Compound & Space group & Theory & ε′(633 nm) \\
\hline
AgSbTe3 & C2/m & ML-r2SCAN & 3.4 \\
IrPd₃Sn₄ & #166 & ML-r2SCAN & -5.5 \\
ZnIr₃Al₂ & #123 & ML-r2SCAN & 2.2 \\
NaYLuGeO8 & P4/nmm & ML-r2SCAN & 0.7 \\
NbRh₉As₂ & #123 & ML-r2SCAN & 3.5 \\
La2Al2S & P63/mmc & ML-r2SCAN+rVV10 & 2.0 \\
Y₆GeAs₂Pt₉ & #36 & ML-r2SCAN & 3.7 \\
BaAg₂GaSn & #12 & ML-r2SCAN & -3.8 \\
ScZnGaIn & #47 & ML-r2SCAN & -2.6 \\
CaPt₃P₂ & #12 & ML-r2SCAN & -1.3 \\
LaIr2GeAs & I4mm & ML-r2SCAN & 5.7 \\
LuRu₃C & #221 & ML-r2SCAN & 14.2 \\
Ru2PdZn9 & P4/mmm & ML-r2SCAN & -3.4 \\
Ti₂Ni₂AsTe & #99 & ML-r2SCAN & 8.2 \\
ThAuS & P-62m & ML-r2SCAN & 0.9 \\
B9YGe2 & P4/mmm & ML-r2SCAN & 1.0 \\